crystal & method & electron barrier [eV] \\
\hline
Co(0001) deposited on MgO(001) & ML-r2SCAN+rVV10 with HSE06 band edges & 3.6 \\
Sb(0001) deposited on ZnAl2O4(001) & ML-r2SCAN+rVV10 with HSE06 band edges & 3.0 \\
Cu(111) on Y2SiO5(001) (X2 oxyorthosilicate structure) & ML-r2SCAN+rVV10 with HSE06 band edges & 3.4 \\
Cu(001) deposited on SrHfO3(001) & ML-r2SCAN+rVV10 with HSE06 band edges & 2.0 \\